Neural-network predictions for possibly hypothetical materials:

| crystal | symmetry | system | functional | remark | result |
|---|---|---|---|---|---|
| a-(Ti0.47Zr0.28Si0.25)O2 | - | - | ML-r²SCAN+rVV10 | a learned potential made the glass | ΔE_form -3.3 eV/atom |
| Ba4Mn3O7(LuO3) | P21 | - | ML-r²SCAN+U | - | shear modulus G 52 GPa |
| hexagonal SrInP (0001) | No. 194 | - | ML-r2SCAN meta-GGA | - | work function φ 3.6 eV |
| monoclinic PtZn4 | No. 15 | - | ML-r2SCAN meta-GGA | - | formation energy per atom -0.3 eV/atom |
| film of KYS2 (10-14) on Bi2Te2Se (0001) | - | - | ML-r²SCAN+rVV10 | this method failed a lab check | interface separation energy 0.3 J/m² |
| P21/m Ta2Se3(10-1) on Fm-3m AgCl(100) | - | - | ML-r²SCAN+rVV10 | this method failed a lab check | interface separation energy 0.5 J/m² |
| ScCuSi4 | P6/mmm | (11-24) surface | ML-r2SCAN meta-GGA | - | work function φ 4.3 eV |
| monoclinic Li3Sc3GaAuI16 | No. 12 | - | ML-r²SCAN+rVV10 | - | hole effective mass m_p* 1.6 mₑ |
| diamond (111) covered by Ti3Cu4 | - | - | ML-r2SCAN meta-GGA | - | interfacial energy γ 2.2 J/m² |
| CaIrSn2 | Cmcm | (110) surface | ML-r2SCAN meta-GGA | - | γ_surf 0.9 J/m² |
| monoclinic AgTiVO5 (014) | No. 11 | from the bulk band edges | ML-r²SCAN+U | - | ionisation energy 6.9 eV |
| tetragonal LiScUSe9S | No. 140 | scandium antisite on the lithium site (ScLi) | ML-r²SCAN with HSE06 band edges | further charges may be stable | (+/0) level relative to the valence band maximum 1.1 eV |
| cubic aluminium | No. 225 | dilute Ta solute | ML-r2SCAN meta-GGA | - | ΔH_sol (elemental solute reference) -0.7 eV |
| Mn3Sb | P6322 | - | ML-revTPSS | - | formation energy per atom 0.2 eV/atom |
| trigonal HfMnBeCo2SiB | No. 164 | - | ML-r2SCAN meta-GGA | - | formation energy per atom -0.4 eV/atom |
| Ba2SrGe2 | R3 | - | ML-r2SCAN meta-GGA | - | shear modulus G 14 GPa |
| orthorhombic Pr2Mn2Cu (010) | No. 64 | - | ML-DFT (PBEsol) | - | γ_surf 1.1 J/m² |
| triclinic Bi2Te7Cl8 | No. 2 | - | ML-HSE06 hybrid DFT | - | predicted band gap 1.4 eV |
| SnSe2 monolayer supported on Cu (100) | - | - | ML-r²SCAN+rVV10 | - | rigid work of separation 3.1 J/m² |
| Y11PtTa8O32 | P2 | - | ML-HSE06 hybrid DFT | - | predicted band gap 1.2 eV |
| In0.3125Al0.5625Ga0.125Sb/GaAs on GaAs(110) | - | - | ML-HSE06 + spin-orbit coupling | this method failed a lab check | band offset CBM(GaAs) − CBM(In0.3125Al0.5625Ga0.125Sb) 0.2 eV |
| a-Zr-Si-P-B (20 at.% Si, 20 at.% P and 14 at.% B, balance Zr) | - | - | ML-r2SCAN meta-GGA | a learned potential made the glass | ΔE_form -0.8 eV/atom |
| Ba4TaNbBi2O12 | R3m | - | ML-r²SCANh | - | static dielectric constant κ 69 |
| tetragonal Pt5Sn2 | No. 123 | - | ML-r2SCAN meta-GGA | - | intraband plasma frequency 2.4 eV |
| Cu2AgAu | P4/mmm | - | ML-r2SCAN meta-GGA | - | predicted band gap 0.0 eV |
| WSSe monolayer (Se side down) supported on VTe2 | - | - | ML-r²SCAN+rVV10 | - | rigid work of separation 0.3 J/m² |
| Zn2InTaN4 | Pmn21 | (120) surface | ML-r²SCAN+rVV10 | - | ionisation energy 5.5 eV |
| orthorhombic Mg2SiTe4 | No. 62 | silicon antisite on the magnesium site (SiMg) | ML-DD-RSH-CAM | further charges may be stable | (+/0) level relative to the valence band maximum 0.7 eV |
| AlGaAs (56.25% Al)/In0.0625Al0.0625Ga0.875As heterojunction on a (001) GaAs substrate | - | - | ML-HSE06 + spin-orbit coupling | this method failed a lab check | band offset CBM(In0.0625Al0.0625Ga0.875As) − CBM(Al0.5625Ga0.4375As) -0.4 eV |
| tetragonal CdBe4Se5 | No. 119 | - | ML-r²SCAN+rVV10 | - | predicted band gap 2.7 eV |
| Bi (0001)/AlN (10−10) interface | - | - | ML-r²SCAN+rVV10 | this method failed a lab check | work of interfacial separation per unit area 0.6 J/m² |
| Tl2BeF4 (001)/NaYS2 (0001) stack, coincidence cell 2 | - | - | ML-r²SCAN+rVV10 with HSE06 band edges | - | band offset VBM(Tl2BeF4) − VBM(NaYS2) -1.5 eV |